Compound	Symmetry	Functional	Remark	Result
Mg2ZrBa	#123	ML-r2SCAN	-	reflectance (650 nm) 54.3 %
cubic TiC(100) on top of hexagonal InN(11-20), coincidence cell 2	-	ML-r2SCAN+rVV10	-	interface dipole 0.07 eV
Ba2Ir2Zn3Sn	Cm	ML-r2SCAN	-	highest plasma frequency 4.16 eV
Au2Ag4Zr	#65	ML-r2SCAN	-	cohesive energy 3.56 eV/atom
GaZnBa6	#139	ML-r2SCAN	-	interband ε2 (3 eV) 4.82
melt-quenched amorphous Lu59Co30W11	-	ML-r2SCAN	a learned potential made the glass	mean coordination 11.8
Rb2TaSeBr5	I4mm	ML-r2SCAN+rVV10	-	predicted band gap with spin-orbit coupling 1.66 eV
SrScBS4	P21/m	ML-r2SCAN	-	elastic constant (C11) 100 GPa